These calculated values have been blurred a little, so none is exact.

The approximate HSE interfacial segregation energy relative to bulk In0.5Ga0.5As for Se replacing As at the interface between In0.5Al0.5As and the In0.5Ga0.5As(001) substrate (1.44 × 10¹⁴ atoms per square centimeter) is 0.06 eV.
Approximate r²SCAN predicts the interfacial segregation energy relative to bulk In0.5Al0.5As for S in place of As or P at the interface of In0.5Al0.5As on InP(001) (1.43×10¹⁴ per cm²) to be -0.15 eV.
In this work, the energy of segregation from the germanium interior to the interface for Sb in place of Ge or Si at the interface of Ge on Si(110) (1.59×10¹⁴ per cm²) at the approximate r²SCAN level is about 0.06 eV.
For Bi incorporated on Ge or Si sites at the boundary between the Si0.75Ge0.25 layer and the underlying Si(110) (1.19 × 10¹⁴ atoms per square centimeter) (remark: the alloy is an ordered stand-in), we find the approximate HSE interfacial segregation energy relative to bulk Si0.75Ge0.25 to be about 0.01 eV.
According to approximate r²SCAN, the energy of segregation from the germanium interior to the interface for boron occupying the germanium site at the interface of GaAs grown on (110)-oriented germanium (1.46 × 10¹⁴ atoms per square centimeter) equals 0.11 eV.
Applied to an interstitial fluorine impurity at the film-substrate interface of Si0.75Ge0.25 on Si(001) (1.69 × 10¹⁴ atoms per square centimeter) (remark: the alloy is an ordered stand-in), approximate HSE gives the energy of segregation from the silicon interior to the interface as -0.07 eV.
In approximate HSE, the interfacial segregation energy relative to bulk GaAs associated with H as an interstitial at the interface of Al0.5Ga0.5As on GaAs(001) (1.56×10¹⁴ per cm²) is about -0.1 eV.
Approximate r²SCAN predicts the energy of segregation from the germanium interior to the interface for B in place of Ge at the interface of GaAs on Ge(110) (1.46×10¹⁴ per cm²) to be about 0.05 eV.
Modelling interstitial F at the In0.5Al0.5As/In0.5Ga0.5As(001) interface (1.44 × 10¹⁴ atoms per square centimeter) with approximate r²SCAN, one finds that the interfacial segregation energy relative to bulk In0.5Al0.5As is -0.08 eV.
Estimated energy of segregation from the silicon interior to the interface for an interstitial copper impurity at the film-substrate interface of Si0.5Ge0.5 on Si(111) (1.95 × 10¹⁴ atoms per square centimeter) (remark: another sort of site lies lower; the alloy is an ordered stand-in) (approximate r²SCAN): 0.0 eV.
Using approximate HSE, we find that the interfacial segregation energy relative to bulk GaAs for Li as an interstitial at the interface of GaAs on Ge(110) (1.46×10¹⁴ per cm²) is about -0.18 eV.
[approximate r²SCAN] The interfacial segregation energy relative to bulk In0.5Al0.5As for substitutional Cd on the Al, Ga or In site at the In0.5Al0.5As/In0.5Ga0.5As(001) heterointerface (0.72 × 10¹⁴ atoms per square centimeter) is about -0.2 eV.
The predicted energy of segregation from the silicon interior to the interface for F as an interstitial at the interface of Si0.5Ge0.5 on Si(111) (1.95×10¹⁴ per cm²) (remark: the alloy is an ordered stand-in), using approximate r²SCAN, is about -0.03 eV.
The value we adopt for the approximate r²SCAN energy of segregation from the germanium interior to the interface of F as an interstitial at the interface of Si0.5Ge0.5 on Ge(001) (1.55×10¹⁴ per cm²) (remark: the alloy is an ordered stand-in) is -0.26 eV.
The approximate r²SCAN data give the interfacial segregation energy relative to bulk Al0.25Ga0.75N for Be incorporated on Al or Ga sites at the Al0.25Ga0.75N/GaN(0001) heterojunction interface (2.85 × 10¹⁴ atoms per square centimeter) as -0.03 eV.
What does approximate r²SCAN give for the interfacial segregation energy relative to bulk GaAs of interstitial Cu at the Al0.5Ga0.5As/GaAs(001) interface (1.56 × 10¹⁴ atoms per square centimeter)? -0.30 eV.
If you need the energy of segregation from the silicon interior to the interface for Al incorporated on Ge or Si sites at the boundary between the Si0.5Ge0.5 layer and the underlying Si(001) (0.84 × 10¹⁴ atoms per square centimeter) (remark: the alloy is an ordered stand-in), approximate r²SCAN gives about -0.35 eV.
Q: What is the approximate r²SCAN energy of segregation from the silicon interior to the interface for Pb_Ge or Pb_Si at the interface between Si and the Si0.75Ge0.25(001) substrate (0.83 × 10¹⁴ atoms per square centimeter) (remark: the alloy is an ordered stand-in)? A: about -0.1 eV.
